crystal & method & remark & result \\
\hline
Si0.125Ge0.875/In0.5625Al0.125Ga0.3125P on GaAs(001) & ML-HSE06+SOC & this method failed a lab check & conduction-band edge of In$_{0.5625}$Al$_{0.125}$Ga$_{0.3125}$P above that of Si$_{0.125}$Ge$_{0.875}$ 0.2 eV \\
InP/Al$_{0.8125}$In$_{0.1875}$As on a (110) GaSb substrate & ML-HSE06+SOC & this method failed a lab check & conduction-band edge of In$_{0.1875}$Al$_{0.8125}$As above that of InP 0.5 eV \\
GaP$_{0.1875}$As$_{0.8125}$/Ga$_{0.3125}$Al$_{0.6875}$As on a (001) GaAs substrate & ML-HSE06+SOC & this method failed a lab check & conduction-band edge of Al$_{0.6875}$Ga$_{0.3125}$As above that of GaAs$_{0.8125}$P$_{0.1875}$ 0.2 eV \\
Ge$_{0.625}$Si$_{0.375}$/Ge$_{0.53125}$Si$_{0.46875}$ on a (001) Si$_{0.375}$Ge$_{0.625}$ substrate & ML-HSE06+SOC & this method failed a lab check & conduction-band edge of Si$_{0.46875}$Ge$_{0.53125}$ above that of Si$_{0.375}$Ge$_{0.625}$ -0.1 eV \\
Al$_{0.6875}$In$_{0.3125}$Sb/Al$_{0.8125}$In$_{0.1875}$Sb on a (110) CdTe substrate & ML-HSE06+SOC & this method failed a lab check & conduction-band edge of In$_{0.1875}$Al$_{0.8125}$Sb above that of In$_{0.3125}$Al$_{0.6875}$Sb 0.1 eV \\
CdS/Al$_{0.5}$In$_{0.5}$As on a (001) InP substrate & ML-HSE06+SOC & this method failed a lab check & conduction-band edge of In$_{0.5}$Al$_{0.5}$As above that of CdS 0.5 eV \\
CdSe0.875Te0.125/In0.875Al0.125P on InP(001) & ML-HSE06+SOC & this method failed a lab check & conduction-band edge of In$_{0.875}$Al$_{0.125}$P above that of CdSe$_{0.875}$Te$_{0.125}$ 0.5 eV \\
In0.125Ga0.875Sb/In0.375Al0.625As0.9375P0.0625 on InP(001) & ML-HSE06+SOC & this method failed a lab check & conduction-band edge of In$_{0.375}$Al$_{0.625}$As$_{0.9375}$P$_{0.0625}$ above that of In$_{0.125}$Ga$_{0.875}$Sb -0.1 eV \\
In0.4375Al0.5625As/Hg0.6875Mg0.3125S on GaAs(001) & ML-HSE06+SOC & this method failed a lab check & conduction-band edge of Hg$_{0.6875}$Mg$_{0.3125}$S above that of In$_{0.4375}$Al$_{0.5625}$As -1.2 eV \\
Ge$_{0.90625}$Si$_{0.09375}$/Sn on a (001) Ge substrate & ML-HSE06+SOC & this method failed a lab check & conduction-band edge of Sn above that of Si$_{0.09375}$Ge$_{0.90625}$ 0.0 eV \\
AlAs0.3125P0.6875/AlAs0.5P0.5 on AlP(001) & ML-HSE06+SOC & this method failed a lab check & conduction-band edge of AlAs$_{0.5}$P$_{0.5}$ above that of AlAs$_{0.3125}$P$_{0.6875}$ 0.0 eV \\
Cd$_{0.9375}$Zn$_{0.0625}$Te/Cd$_{0.3125}$Hg$_{0.6875}$Te on a (001) Zn$_{0.1875}$Cd$_{0.8125}$Te substrate & ML-HSE06+SOC & this method failed a lab check & conduction-band edge of Hg$_{0.6875}$Cd$_{0.3125}$Te above that of Zn$_{0.0625}$Cd$_{0.9375}$Te -0.8 eV \\
Sn$_{0.0625}$Ge$_{0.9375}$/MgSe on a (110) Ge substrate & ML-HSE06+SOC & this method failed a lab check & conduction-band edge of MgSe above that of Ge$_{0.9375}$Sn$_{0.0625}$ 0.4 eV \\
CdS/Al$_{0.3125}$In$_{0.6875}$P on a (001) InP substrate & ML-HSE06+SOC & this method failed a lab check & conduction-band edge of In$_{0.6875}$Al$_{0.3125}$P above that of CdS 0.7 eV \\
MgSe$_{0.5}$S$_{0.5}$/Al$_{0.75}$In$_{0.25}$As on a (001) ZnSe substrate & ML-HSE06+SOC & this method failed a lab check & conduction-band edge of In$_{0.25}$Al$_{0.75}$As above that of MgS$_{0.5}$Se$_{0.5}$ -0.1 eV \\
GaAs0.0625P0.375Sb0.5625/GaAs0.8125P0.1875 on InP(001) & ML-HSE06+SOC & this method failed a lab check & conduction-band edge of GaAs$_{0.8125}$P$_{0.1875}$ above that of GaAs$_{0.0625}$P$_{0.375}$Sb$_{0.5625}$ -0.4 eV \\
In0.125Al0.3125Ga0.5625As/AlP0.625Sb0.375 on GaAs(001) & ML-HSE06+SOC & this method failed a lab check & conduction-band edge of AlP$_{0.625}$Sb$_{0.375}$ above that of In$_{0.125}$Al$_{0.3125}$Ga$_{0.5625}$As -0.2 eV \\
InSb$_{0.0625}$As$_{0.9375}$/Ga$_{0.8125}$Al$_{0.1875}$As$_{0.125}$P$_{0.875}$ on a (001) InAs substrate & ML-HSE06+SOC & this method failed a lab check & conduction-band edge of Ga$_{0.8125}$Al$_{0.1875}$As$_{0.125}$P$_{0.875}$ above that of InAs$_{0.9375}$Sb$_{0.0625}$ 0.4 eV \\
Ge$_{0.375}$Si$_{0.625}$/Al$_{0.75}$Ga$_{0.25}$As$_{0.25}$Sb$_{0.75}$ on a (001) In$_{0.875}$Al$_{0.125}$As substrate & ML-HSE06+SOC & this method failed a lab check & conduction-band edge of Al$_{0.75}$Ga$_{0.25}$As$_{0.25}$Sb$_{0.75}$ above that of Si$_{0.625}$Ge$_{0.375}$ 1.1 eV \\
Sn$_{0.0625}$Ge$_{0.9375}$/Hg$_{0.3125}$Zn$_{0.6875}$S$_{0.375}$Se$_{0.625}$ on a (001) Ge substrate & ML-HSE06+SOC & this method failed a lab check & conduction-band edge of Hg$_{0.3125}$Zn$_{0.6875}$S$_{0.375}$Se$_{0.625}$ above that of Ge$_{0.9375}$Sn$_{0.0625}$ -0.3 eV \\
GaSb$_{0.3125}$As$_{0.6875}$/Al$_{0.375}$Ga$_{0.625}$As$_{0.6875}$P$_{0.3125}$ on a (001) AlAs$_{0.875}$Sb$_{0.125}$ substrate & ML-HSE06+SOC & this method failed a lab check & conduction-band edge of Al$_{0.375}$Ga$_{0.625}$As$_{0.6875}$P$_{0.3125}$ above that of GaAs$_{0.6875}$Sb$_{0.3125}$ 0.2 eV \\
Al$_{0.5}$In$_{0.5}$P/Ga$_{0.8125}$Al$_{0.1875}$As on a (001) In$_{0.35}$Ga$_{0.65}$As substrate & ML-HSE06+SOC & this method failed a lab check & conduction-band edge of Al$_{0.1875}$Ga$_{0.8125}$As above that of In$_{0.5}$Al$_{0.5}$P -0.2 eV \\
Ga$_{0.0625}$Al$_{0.9375}$P/Ga$_{0.5625}$Al$_{0.4375}$Sb on a (110) InP substrate & ML-HSE06+SOC & this method failed a lab check & conduction-band edge of Al$_{0.4375}$Ga$_{0.5625}$Sb above that of Al$_{0.9375}$Ga$_{0.0625}$P 0.5 eV \\
In0.5Ga0.5As0.9375Sb0.0625/In0.5625Al0.4375As on InP(001) & ML-HSE06+SOC & this method failed a lab check & conduction-band edge of In$_{0.5625}$Al$_{0.4375}$As above that of In$_{0.5}$Ga$_{0.5}$As$_{0.9375}$Sb$_{0.0625}$ 0.4 eV \\